Machine-learning estimates, not calculations

Q: What does estimated r2SCAN+rVV10 give for the molybdenum monocarbide (10−11)/lanthanum(111) interface (remark: this method has passed no lab check, and failed one on pairs that react)?
A: The ideal work of separation (W_sep) is 3 J/m².